Machine-learning estimates, not calculations

[ML-predicted HSE06] zinc-blende GaP, B_Ga–V_Ga pair in charge state -3: migration barrier = 2.45 eV
[ML-predicted r2SCAN] GaAs (F-43m), -2 state of O on As moving with a neighbouring V_As, zinc-blende: migration enthalpy = 2.75 eV
[ML-estimated HSE06] SiC, 0 state of N on Si moving with a neighbouring V_Si, 3C: activation energy for migration = 6.88 eV
[ML-HSE06] orthorhombic Si2N2O, mobile interstitial Mn carrying total charge +2: migration barrier = 0.46 eV
[ML-r2SCAN] C, mobile interstitial B in charge state +3, diamond-cubic: migration barrier = 1.37 eV
[estimated HSE06] BN (F-43m), Br atom at an interstitial site carrying total charge -1, zinc-blende: activation energy for migration = 1.71 eV
[ML-predicted r2SCAN] LiTaO3, La on interstitial sites in charge state +3, rhombohedral: migration barrier = 3.07 eV
[ML-estimated r2SCAN] SiO2, 0 state of Au(i), α-quartz: kinetic barrier to long-range diffusion = 0.3 eV
[ML-r2SCAN] AlN, Bi on interstitial sites, q = +1, wurtzite: energy barrier for diffusion (excluding formation) = 1.37 eV
[estimated r2SCAN] YOF (R-3m), Ta interstitial in charge state +2, rhombohedral: energy barrier for diffusion (excluding formation) = 2.04 eV
[surrogate HSE06] CaF2 (Fm-3m), boron migration by the vacancy mechanism, fluorite-type, on Ca's site, paired with a vacancy of Ca, charge -1: migration barrier = 1.49 eV
[estimated r2SCAN] Y2O3 (Ia-3), migration of interstitial Cu, bixbyite, charge +2: migration barrier = 0.89 eV
[ML-estimated HSE06] SiGe (F-43m), Co interstitial in the +3 charge state, ordered zinc-blende: migration barrier = 1.06 eV
[ML-estimated r2SCAN] TiO2 (I41/amd), F_O–V_O complex in charge state +3, anatase: rate-limiting migration barrier = 1.22 eV
[ML-estimated r2SCAN] Si, +3 state of As(i), diamond-cubic: kinetic barrier to long-range diffusion = 1.36 eV
[surrogate r2SCAN] ZnTe, interstitial Co atom with charge 0, zinc-blende: hopping barrier for long-range diffusion = 0.31 eV